Neural-network predictions for real and hypothetical materials

interface between HfMo2 and SiGe (110)
functional: ML-r²SCAN with HSE06 band edges
remark: this method failed a lab check
ΦBn: 0.54 eV

LuV3O9 (P21/m)
functional: ML-r2SCAN
effective mass (holes): 7.1 m_0

non-crystalline silicon tin oxide (Si0.83Sn0.17O2)
functional: ML-r2SCAN
remark: a learned potential made the glass
dielectric constant κ (static): 4.84

La3CoIn3Si2 (lanthanum cobalt indium silicide) (P-62m)
functional: ML-r2SCAN
plasma frequency ωp: 1.99 eV